Estimated by a model fitted to DFT

ML-estimated r²SCAN+rVV10 predicts that Sr(001) on SrHfO3(001) (orthorhombic perovskite structure) (remark: this method failed a lab check: a work of adhesion's change between two substrates) has a work of separation of 0.98 J/m². ML-estimated r²SCAN+rVV10 gives Pnma Ni2Ge(101) on top of Im-3m Cr(111) a work of separation of 4.27 J/m². ML-estimated r²SCAN+rVV10 gives P6/mmm LaZn5(11-21) on top of Pm-3m YAg(110) a work of separation of 2.28 J/m². ML-estimated r²SCAN+rVV10 gives Cmcm HfSi2(021) on top of Im-3m V(100) a work of separation of 4.21 J/m². ML-estimated r²SCAN+rVV10 gives Au(001) on Ti-terminated Ti5Si3(0001) (Mn5Si3 type) (remark: this method has passed no lab check, and failed one on pairs that react) a work of separation of 3.66 J/m². ML-estimated r²SCAN+rVV10 predicts that Cmmm Ta5B6(010) on F-43m BP(100) (remark: this method failed a lab check: work of separation) has a work of separation of 4.53 J/m². ML-estimated r²SCAN+rVV10 predicts that Al3Sc(111) on CaWO4(001) (scheelite type) (remark: this method failed a lab check: a work of adhesion's change between two substrates) has a work of separation of 0.74 J/m². ML-estimated r²SCAN+rVV10 gives I4/mcm Ta2B(101) on top of I-4 Zr3Te(100) a work of separation of 3.82 J/m². ML-estimated r²SCAN+rVV10 gives P-4m2 CdZnTe2(001) [zincblende (100)] on top of I4/mmm Ba2ZrO4(001) a work of separation of 0.55 J/m². ML-estimated r²SCAN+rVV10 gives Fd-3m HfMo2(100) on top of I4/mmm TiAl3(001) a work of separation of 4.31 J/m². ML-estimated r²SCAN+rVV10 gives Pm-3m ScRh3(111) on top of Fd-3m SrPd2(111) a work of separation of 2.82 J/m². ML-estimated r²SCAN+rVV10 predicts that Fm-3m CoSi2(111) on top of R-3m AgScO2(11-20) (remark: this method failed a lab check: work of separation) has a work of separation of 1.69 J/m². ML-estimated r²SCAN+rVV10 gives I4/mcm CuAl2(110) on top of P4/mmm FePt(001) a work of separation of 4.72 J/m². ML-estimated r²SCAN+rVV10 predicts that Fm-3m YSe(100) on top of F-43m SiGe(110) (remark: this method failed a lab check: work of separation) has a work of separation of 1.79 J/m². ML-estimated r²SCAN+rVV10 predicts that Fm-3m ZrO2(110) on C2/c GdNbO4(010) has a work of separation of 1.31 J/m². ML-estimated r²SCAN+rVV10 predicts that I4/mcm Mo2B(001) on top of Fm-3m TaN(100) has a work of separation of 3.76 J/m². ML-estimated r²SCAN+rVV10 predicts that P63/mmc Sr(0001) on top of P63/mmc Re(0001) has a work of separation of 2.32 J/m². ML-estimated r²SCAN+rVV10 gives Fm-3m Ir(110) on Fm-3m Tl2PtCl6(110) (remark: this method failed a lab check: work of separation) a work of separation of 1.62 J/m². ML-estimated r²SCAN+rVV10 gives Fm-3m RbBr(100) on top of P3121 GeO2(10-11) a work of separation of 0.3 J/m². ML-estimated r²SCAN+rVV10 gives TiN(001) on Sr-terminated SrVO3(001) (cubic perovskite type) (remark: this method has passed no lab check, and failed one on pairs that react) a work of separation of 0.93 J/m². ML-estimated r²SCAN+rVV10 gives I4/mmm Mn2Au(001) on top of P-3m1 MgBr2(0001) (remark: this method failed a lab check: work of separation) a work of separation of 0.3 J/m². ML-estimated r²SCAN+rVV10 predicts that I4/mmm Gd2BiO2(103) on P-3m1 BaMg2P2(0001) (remark: this method failed a lab check: work of separation) has a work of separation of 0.9 J/m². ML-estimated r²SCAN+rVV10 gives Pm-3m ScPt3(100) on top of P-3m1 Co2AlSi2(01-11) a work of separation of 4.4 J/m². ML-estimated r²SCAN+rVV10 predicts that TiAl(101) on BN(110) (zinc blende structure) (remark: this method failed its lab check) has a work of separation of 2.31 J/m².